Surrogate-model predictions for known or invented materials:

[ML-r2SCAN+rVV10] orthorhombic NaLi₂In₃Se₃S₃ (I2₁2₁2₁), at a temperature of 300 K: isotopically pure lattice thermal conductivity = 2.87 W/(m K)